{"formula": "film of lead(111) on hafnium silicate (100)", "xc": "ML-r2SCAN+rVV10 with HSE06 band edges", "Schottky barrier to the conduction band [eV]": 2.26}